amorphous Te43P11Bi5S41
functional: ML-r²SCAN+rVV10
remark: a learned potential made the glass
tensile modulus: 17.6 GPa

a-Sb$_{33}$P$_{12}$Se$_{23}$S$_{32}$
functional: ML-r²SCAN+rVV10
remark: a learned potential made the glass
tensile modulus: 19.6 GPa

amorphous 85TiO$_2$-15SiO$_2$ (mol%)
functional: ML-r²SCAN+rVV10
remark: a learned potential made the glass
tensile modulus: 110 GPa

amorphous W36Ta46Cl9Co9
functional: ML-r²SCAN
remark: a learned potential made the glass; the modulus is about 15% above a fully relaxed glass's
tensile modulus: 154 GPa